# Approximate values from a learned model for real and hypothetical materials (not calculations)

With ML-HSE06 + SOC, we obtain for the Si/Si<sub>0.65625</sub>Ge<sub>0.28125</sub>Sn<sub>0.0625</sub> interface on a (001) Si<sub>0.75</sub>Ge<sub>0.25</sub> substrate (remark: this method failed a lab check) a valence band offset (Si relative to Si<sub>0.65625</sub>Ge<sub>0.28125</sub>Sn<sub>0.0625</sub>) of -0.4 eV.
Calculations on Cr<sub>11</sub>Mn<sub>4</sub>Ge<sub>5</sub> (space group R-3m) with ML-DFT-r2SCAN yield a plasma energy of 2.1 eV.
Calculations on a (10-11)-oriented Ga<sub>9</sub>Ir<sub>3</sub>K<sub>2</sub> surface (space group P-6m2) with ML-DFT-r2SCAN yield a work function of 3.3 eV.
Calculations on the LaGa<sub>x</sub>Sc<sub>1−x</sub>O<sub>3</sub> (x = 0.5)/K<sub>x</sub>Ag<sub>1−x</sub>NbO<sub>3</sub> (x = 0.5) interface on a (001) Sr<sub>0.5</sub>Pb<sub>0.5</sub>HfO<sub>3</sub> substrate with an ML model of a dielectric-dependent hybrid + SOC (remark: this method failed a lab check) yield a valence band offset (LaGa<sub>0.5</sub>Sc<sub>0.5</sub>O<sub>3</sub> relative to K<sub>0.5</sub>Ag<sub>0.5</sub>NbO<sub>3</sub>) of -0.5 eV.
Calculations on Sn-terminated orthorhombic perovskite-type SrSnO<sub>3</sub> (010) covered by Re (0001) with ML-r2SCAN+rVV10 (remark: this method failed a lab check) yield a work of separation of 2.4 J/m².
Calculations on a P antisite on the S site (PS) in Cu<sub>2</sub>LiPS<sub>4</sub> (space group I-42m) with ML-DD-RSH-CAM (remark: further charges may be stable) yield a trap level E<sub>t</sub> − E<sub>v</sub> (0/-1) of 1.8 eV.
Calculations on C<sub>7</sub>H<sub>5</sub>Cl<sub>6</sub>OSb (space group P2<sub>1</sub>/m) with ML-DFT-r2SCAN (remark: without LO-TO splitting) yield a highest optical phonon frequency at Γ of 3248 cm⁻¹.
Calculations on PrHg (100) (Pm-3m) on top of Ca<sub>4</sub>Bi<sub>2</sub>O (001) (I4/mmm) with ML-r2SCAN+rVV10 with HSE06 band edges (remark: this method failed a lab check; 4f levels left out) yield a barrier height Φ<sub>Bn</sub> of 0.1 eV.